FeTiAsO6 in P212121
functional: ML-r²SCAN+U
average electron effective mass: 9.4 m_e

half-Heusler BiHoNi
functional: ML-r2SCAN
remark: without LO-TO splitting
ω_max(Γ): 162 1/cm